Rough figures, taken from calculations and perturbed at random

Task: estimate the approximate HSE06 result for a vacancy of Zn next to a vacancy of Zn in zinc-blende ZnSe (F-43m) (remark: v_Zn–v_Zn(0) can rearrange into a lower defect; the host may rearrange around v_Zn–v_Zn(0); v_Zn–v_Zn can rearrange into a lower defect).
Answer: 0/-2 level below the conduction band minimum 1.93 eV

Task: estimate the approximate HSE06 result for the Al_Zr substitutional defect directly beside the O monovacancy in monoclinic ZrO2.
Answer: depth of the +2/+1 level below the CBM 4.22 eV

Q: What does approximate HSE06 give for the 1NN complex of the Mg_Si substitutional defect with a single H interstitial in β-Si3N4?
A: The depth of the -1/-3 level below the CBM is 1.18 eV.

Task: estimate the approximate HSE06 result for a H interstitial in C (Fd-3m).
Answer: E_C − ε(0/-1) 1.08 eV

Task: estimate the approximate HSE06 result for O at a N site next to an extra, interstitial H atom in wurtzite AlN (P63mc).
Answer: transition level below conduction band (+2/0) 2.5 eV

Task: estimate the approximate HSE06 result for the nearest-neighbour configuration of Fe on the Ga sublattice and the C-on-Ga substitution in wurtzite GaN.
Answer: E_C − ε(+2/+1) 2.71 eV

Q: What does approximate HSE06 give for silicon on the carbon site paired with a C_i interstitial in 4H-SiC (P63mc) (remark: Si_C–C_i(+4) has rearranged away from the named sites; Si_C–C_i(+4) may not be converged; Si_C–C_i(+2) has rearranged away from the named sites)?
A: The energy of the +4/+2 transition below the conduction band bottom is 1.85 eV.

Q: What does approximate HSE06 give for the Ti_Hf-V_Si complex in HfSiO4 (I41/amd) (remark: the host may rearrange around Ti_Hf–v_Si(+1); a lower state of Ti_Hf–v_Si(+1) may be missing; Ti_Hf–v_Si can rearrange into a lower defect)?
A: The E_C − ε(+1/-1) is 5.21 eV.

Task: estimate the approximate HSE06 result for the Al_Hf substitutional defect and the La_Hf substitutional defect side by side in monoclinic HfO2 (P21/c) (remark: the host may rearrange around Al_Hf–La_Hf(+1); a lower state of Al_Hf–La_Hf(+1) may be missing; the host may rearrange around Al_Hf–La_Hf(0)).
Answer: energy of the +1/0 transition below the conduction band bottom 5.32 eV

Q: What does approximate HSE06 give for fluorine in place of one oxygen atom next to a vacancy on the oxygen site in rutile GeO2?
A: The +1/0 level below the conduction band minimum is -0.58 eV.

Q: What does approximate HSE06 give for a carbon atom occupying an oxygen site next to a vacant oxygen site in quartz (SiO2) (P3221) (remark: the host may rearrange around C_O–v_O(+4); C_O–v_O(+4) may not be converged; C_O–v_O(+2) has rearranged away from the named sites; the host may rearrange around C_O–v_O(+2); a lower state of C_O–v_O(+2) may be missing; C_O–v_O(+2) may not be converged)?
A: The depth of the +4/+2 level below the CBM is 7.39 eV.